Estimates, from a fitted model

Columns: ML-estimated C12 [GPa]; ML-estimated formation energy [eV per atom]; ML-estimated average volume per atom [Å³]
Ge0.25Al0.75 is 54, -0.06, 17.67
GeMn4Te2V is 39.9, -0.28, 17.98
Ni2C is 201, 0.07, 9.23
lutetium bromide (LuBr3) is 9.9, -2.12, 33.2
ZrC0.235Co0.705 is 109, -0.52, 16.01
F2 is 3.57, -0.22, 15.15
RuW2O8 is 79, -1.85, 13.86
Fe0.88Ni1.12 is 131, -0.06, 11.50
Au0.9Ni0.1 is 146, 0.03, 16.33
Sb0.8Co6.32Cr0.088W0.792 is 145, 0.01, 12.21
mercury monohydride (HgH) is 23.3, 0.18, 16.08
Ti3O7 is 157, -3.18, 10.97
Nb3C2 is 136, -0.67, 12.75
Cd0.85Al0.15 is 43.0, 0.01, 21.1
WTaCo is 190, -0.14, 14.65
Mg3FeCu2 is 46.7, -0.01, 16.07
Te0.8S0.2 (space group P3_121) is 9.4, -0.01, 31.2
Cs2SO3 is 15.3, -1.94, 22.6
Mn3Al2(GeO4)3 is 119, -2.44, 10.37
Sr0.04Na0.96 is 6.1, 0.00, 40.6
V0.81Cr0.19 is 127, -0.03, 13.38
Zr0.15Pr0.85 is 23.9, -0.06, 32.9
Hg2Ni is 67, -0.03, 18.47
BPd is 181, -0.20, 10.32
NdBa (space group Pm-3m) is 12.6, -0.03, 47.0
SrNi2 is 59, -0.09, 17.09
Pd0.41Ni0.59 is 135, -0.04, 12.64
Hf0.03Ta0.97 is 155, -0.03, 18.23
TbVS4 is 28.0, -1.42, 21.8
Nb0.75V0.25C is 128, -0.65, 10.68
Eu0.88Y0.12 (space group R-3m) is 12.6, -0.08, 46.0
Sr0.97Au0.03 is 11.3, -0.04, 55.0